AuPd5Be2 in I4/mmm
functional: ML-r2SCAN meta-GGA
interband ε2 (1 eV): 30.8

Ba3Mg7Al2 in R-3m
functional: ML-r2SCAN meta-GGA
interband ε2 (1 eV): 38.6

V2CrB6 in P6/mmm
functional: ML-r2SCAN meta-GGA
interband ε2 (1 eV): 42.7

Ho2FeGe2 in C2/m
functional: ML-r2SCAN meta-GGA
interband ε2 (1 eV): 25.6